GdSi on top of ZnO (0001) by ML-r2SCAN meta-GGA → interface energy per unit area -4.2 J m⁻²
ZrGe on top of AlSb (110) by ML-r2SCAN meta-GGA → interface energy per unit area 0.9 J m⁻²
TiAl3 on top of InAs (110) by ML-r2SCAN meta-GGA → interface energy per unit area 1.0 J m⁻²
TaB2 on top of GaN (000-1) by ML-r2SCAN meta-GGA → interface energy per unit area 0.1 J m⁻²
ZrNi on top of AlGaN2 (0001) by ML-r2SCAN meta-GGA → interface energy per unit area -0.2 J m⁻²
Ir on top of AlGaN2 (000-1) by ML-r2SCAN meta-GGA → interface energy per unit area 1.8 J m⁻²
CuS2 on top of Si (100), with B segregated at the interface by ML-r2SCAN meta-GGA → interface energy per unit area -0.1 J m⁻²
ZrC on Ge(001) by ML-r2SCAN meta-GGA → interface energy per unit area 0.7 J m⁻²
YAs on top of ZnO (0001) by ML-r2SCAN meta-GGA → interface energy per unit area -1.7 J m⁻²
LaIr5 on top of AlGaN2 (000-1) by ML-r2SCAN meta-GGA → interface energy per unit area 0.6 J m⁻²
NiAs on F-terminated diamond(110) by ML-r2SCAN meta-GGA → interface energy per unit area -3.6 J m⁻²
YRh2 on Si(001) by ML-r2SCAN meta-GGA → interface energy per unit area -0.7 J m⁻²
YRh on top of Si (110) by ML-r2SCAN meta-GGA → interface energy per unit area -0.3 J m⁻²
Ru on β-Ga2O3(001) by ML-r2SCAN meta-GGA → interface energy per unit area 2.9 J m⁻²
VAu2 on top of diamond (110) by ML-r2SCAN meta-GGA → interface energy per unit area 3.9 J m⁻²
Ti3Pd5 on top of N-terminated diamond (111) by ML-r2SCAN meta-GGA → interface energy per unit area 4.2 J m⁻²